Neural-network predictions for possibly hypothetical materials

Q: What does ML-r²SCAN+SOC give for LiCsS (space group P4/nmm)?
A: The k-linear spin-splitting coefficient of the valence band is 0.000 eV Å.

Q: What does ML-r2SCAN give for Ga3Ni4MgLa2 (space group P-4m2)?
A: The unscreened plasma energy (minimum over polarisation directions) is 3.2 eV.

Task: estimate the ML-HSE06 result for the (110) face of BeCaAs2O7 (space group P-1) (from the bulk band edges).
Answer: conduction band minimum below the vacuum level 3.4 eV

Q: What does ML-HSE06 give for In2BiSe4 (space group Imma)?
A: The predicted band gap with SOC is 0.0 eV.

Task: estimate the ML-r2SCAN result for LaY2Zn2Ni3Pt (space group P4/mmm).
Answer: optical reflectivity R at 550 nm 58 %

Q: What does ML-r2SCAN give for PtRh6Cr2 (space group C2/m)?
A: The degree of spin polarization of the current is 0 %.

Q: What does ML-r²SCAN+rVV10 give for Ca2P2Se6 (space group C2/m) (evaluated at temperature T = 300 K)?
A: The LTC along the c-axis is 1.3 W/mK.

Q: What does ML-r2SCAN give for Pt2YCaGe2 (space group P-3m1)?
A: The −Re(ε)/Im(ε) at a wavelength of 633 nm is 0.6.

Q: What does ML-r2SCAN give for CaZnAl (space group Pnma)?
A: The wavelength at the reflectance minimum is 506 nm.

Task: estimate the ML-r2SCAN result for Sc2Sr3O5S (space group P4/mmm).
Answer: phonon free energy at 1000 K -287 meV per atom

Task: estimate the ML-r2SCAN result for KAs (space group P2_1/c).
Answer: B/G ratio 2.0

Task: estimate the ML-r²SCAN+rVV10 result for MnCuTe2 (space group P4mm).
Answer: density of states at the Fermi energy including spin-orbit interaction 0.35 per eV per atom